Estimates, from a fitted model

Columns: ML-estimated bandgap [eV]; ML-estimated Debye temperature [K]; ML-estimated highest phonon frequency [cm⁻¹]; ML-estimated rigidity modulus [GPa]
Rb$_{2}$Br$_{6}$Pb (space group P4/mnc, tetragonal) = 2.20 117 192 5.9
Tl$_{2}$In$_{2}$SeTe$_{3}$ = 0.80 138 199 14.1
Ba2Sm3InS8 = 2.54 257 344 30.2
CuBeSbSe$_{3}$ = 1.21 235 472 23.0
CuGa$_{0.32}$V$_{0.68}$O$_{2}$ (space group R-3m, rhombohedral) = 1.88 452 742 59
Ag2S4SiCd = 2.72 230 533 17.5
Bi6Ti0.2Te0.8O12 = 2.95 241 732 31.1
Ba3Ag2(SiSe4)2 = 2.48 197 428 18.9